Estimates, from a fitted model

Columns: ML-estimated melting point T_m [K]; ML-estimated Debye temperature [K]; ML-estimated highest phonon frequency [cm⁻¹]
Co2K5S5 1053 226 390
Sc5Pt24 2036 275 250
Hg3Yb (space group #194) 909 135 130
Cu2LaO6V 1489 360 900
LaPd11 1744 260 210
CsF6InRb2 1250 220 490
Fe6Ge6Ho (space group #71) 1418 440 330
Hf2Ta 2252 151 170
Mn2MoO4 1682 417 710
H3CsS2 422 153 2700
Nb2O11Se3 971 300 960
Sn2Sr3 1428 204 160
B2CoMo2 2375 698 650
Br2O 321 137 640
As2GeSr 1229 227 270
O5Pt2S2Y2 1654 332 690
TbAg3H6 (space group Fm-3m) 794 260 1500
Ge2Mn (space group #181) 1054 400 260
Ag4Mo3Sn4 1197 220 230
Ag2Pd 1361 256 180
Ge(Sb3O5)4 1012 279 780
CuI8Ru2 628 121 220
Rb2Ge(PS3)2 779 193 550
Rb2Sn(AsSe3)2 (space group P-3) 762 160 270